Surrogate-model predictions

Si2N2O in Cmc21, Sn migration by the interstitial mechanism, orthorhombic, charge +2
functional: ML-estimated DFT (r2SCAN)
migration barrier: 0.92 eV

diamond-cubic Si, yttrium diffusing interstitially, 3+ charge state
functional: estimated DFT (r2SCAN)
migration barrier: 1.49 eV